{"formula": "a-SiO2/(Mo,W)Ox/a-HfO2 (Mo:W = 50:50 in the interlayer)", "xc": "ML-DFT-r2SCAN", "remark": "a learned potential made the glass; this method failed a lab check; the HfO2 is largely crystalline", "Vth shift [V]": -0.217}
{"formula": "a-SiO2/(Ta,Mg)Ox/a-HfO2 (Ta:Mg = 50:50 in the interlayer)", "xc": "ML-DFT-r2SCAN", "remark": "a learned potential made the glass; this method failed a lab check; the HfO2 is largely crystalline", "Vth shift [V]": -0.176}
{"formula": "a-SiO2/a-HfO2 interface with Ca–Zr oxide interlayer (cation ratio 50:50, total cation dose 10.9×10¹⁴ cm⁻²)", "xc": "ML-DFT-r2SCAN", "remark": "a learned potential made the glass; this method failed a lab check; the HfO2 is largely crystalline", "Vth shift [V]": -0.494}
{"formula": "a-SiO2/a-HfO2 interface with Ga–In oxide interlayer (cation ratio 50:50, total cation dose 10.9×10¹⁴ cm⁻²)", "xc": "ML-DFT-r2SCAN", "remark": "a learned potential made the glass; this method failed a lab check; the HfO2 is largely crystalline", "Vth shift [V]": -0.037}
{"formula": "amorphous SiO2/HfO2 with an oxide layer of 50% Dy and 50% Rb", "xc": "ML-DFT-r2SCAN", "remark": "a learned potential made the glass; this method failed a lab check; the HfO2 is largely crystalline", "Vth shift [V]": -1.199}
{"formula": "a-SiO2/(La,Te)Ox/a-HfO2 (La:Te = 75:25 in the interlayer)", "xc": "ML-DFT-r2SCAN", "remark": "a learned potential made the glass; this method failed a lab check; the HfO2 is largely crystalline", "Vth shift [V]": -0.617}
{"formula": "amorphous SiO2/HfO2 with an oxide layer of 50% Tb and 50% Zr", "xc": "ML-DFT-r2SCAN", "remark": "a learned potential made the glass; this method failed a lab check; the HfO2 is largely crystalline", "Vth shift [V]": -0.247}
{"formula": "amorphous SiO2/HfO2 with an oxide layer of Al, at 10.9×10¹⁴ cations/cm²", "xc": "ML-DFT-r2SCAN", "remark": "a learned potential made the glass; this method failed a lab check; the HfO2 is largely crystalline", "Vth shift [V]": 0.200}
{"formula": "a-SiO2/(Ho,U)Ox/a-HfO2 (Ho:U = 75:25 in the interlayer)", "xc": "ML-DFT-r2SCAN", "remark": "a learned potential made the glass; this method failed a lab check; the HfO2 is largely crystalline", "Vth shift [V]": -0.231}
{"formula": "a-SiO2/a-HfO2 interface with Tm–Ti oxide interlayer (cation ratio 50:50, total cation dose 3.6×10¹⁴ cm⁻²)", "xc": "ML-DFT-r2SCAN", "remark": "a learned potential made the glass; this method failed a lab check; the HfO2 is largely crystalline", "Vth shift [V]": -0.104}
{"formula": "amorphous SiO2–HfO2 dielectric stack whose phosphorus oxide interlayer contains 3.6×10¹⁴ cations per square centimetre", "xc": "ML-DFT-r2SCAN", "remark": "a learned potential made the glass; this method failed a lab check; the HfO2 is largely crystalline", "Vth shift [V]": -0.478}
{"formula": "amorphous SiO2/HfO2 with an oxide layer of 50% Ag and 50% Ba", "xc": "ML-DFT-r2SCAN", "remark": "a learned potential made the glass; this method failed a lab check; the HfO2 is largely crystalline", "Vth shift [V]": -1.222}
{"formula": "a-SiO2/(Lu,Ta)Ox/a-HfO2 (Lu:Ta = 75:25 in the interlayer)", "xc": "ML-DFT-r2SCAN", "remark": "a learned potential made the glass; this method failed a lab check; the HfO2 is largely crystalline", "Vth shift [V]": -0.140}
{"formula": "a-SiO2/a-HfO2 interface with Sr–Lu oxide interlayer (cation ratio 50:50, total cation dose 10.9×10¹⁴ cm⁻²)", "xc": "ML-DFT-r2SCAN", "remark": "a learned potential made the glass; this method failed a lab check; the HfO2 is largely crystalline", "Vth shift [V]": -0.745}
{"formula": "a-SiO2/(Ra,Y)Ox/a-HfO2 (Ra:Y = 75:25 in the interlayer)", "xc": "ML-DFT-r2SCAN", "remark": "a learned potential made the glass; this method failed a lab check; the HfO2 is largely crystalline", "Vth shift [V]": -0.968}
{"formula": "a-SiO2/(Gd,Dy)Ox/a-HfO2 (Gd:Dy = 75:25 in the interlayer)", "xc": "ML-DFT-r2SCAN", "remark": "a learned potential made the glass; this method failed a lab check; the HfO2 is largely crystalline", "Vth shift [V]": -0.433}